Estimates, from a fitted model

# ML-estimated modulus of compression [GPa]; ML-estimated heat of formation [eV/atom]; ML-estimated atomic volume [Å³]; ML-estimated linear thermal expansivity [10⁻⁶/K]; ML-estimated thermal conductivity [W/(m K)]
PbZn(SiO3)2 91, -2.5, 12.33, 9, 2.11
V3Sb7 80, -0.15, 20.8, 14, 3.24
CrGeS3 40.3, -0.69, 19.46, 11, 3.58
SbTe 38.0, -0.12, 31.7, 17, 1.05
NdTiSbO6 [Pnma] 140, -2.9, 13.03, 6.4, 3.72
OsSi2 222, -0.39, 13.99, 6.1, 19.9
SiAg2Cl6 20.1, -1.1, 24.3, 26, 0.399
MnPdP 113, -0.55, 14.46, 14, 6.2